Values estimated by a neural network (not simulated directly).

Q: What does ML-r²SCAN give for LaAu$_2$Ge$_3$ [No. 139]?
A: The interband ε$_2$ at 1 eV is 34.1.